Machine-learning estimates for materials that may not exist (not calculations):

With ML-RPBE, we obtain for a (0 1 0)-oriented AgCo6Rh5 surface (space group Cmmm) a H adsorption energy (RPBE) of -0.33 eV.
With ML-r2SCAN, we obtain for Ti/Ir site exchange in Ir2Mg2Ti (space group Cmmm) (charge: 0) a ΔE for site exchange of a nearby atom pair of 1.80 eV.
With ML-r2SCAN, we obtain for Cu2MgPd6 (space group P4_2/mnm) a bulk resistivity at room temperature of 8.4 μΩ-cm.
With ML-HSE06, we obtain for Ge on Ta's site in AlTaO4 (space group Pbcn) (remark: further charges may be stable) a donor level (0/+) above Ev of 0.38 eV.
With ML-r2SCAN, we obtain for RhPdCu6 (space group P4/mmm) a plasma energy of 5.20 eV.
With ML-r²SCAN+rVV10, we obtain for a-B0.45C0.29N0.11H0.15 (mass density 2.634 g cm⁻³) (remark: a learned potential made the glass) an energy of formation ΔEf of 0.09 eV atom⁻¹.
With ML-r2SCAN, we obtain for Ag3SeI (space group R3) (remark: without LO-TO splitting) a top zone-centre optical mode of 166 cm^-1.
Calculations on HfOZr3 (space group Pm-3m) with ML-r²SCAN+U yield an E_form of -1.14 eV atom⁻¹.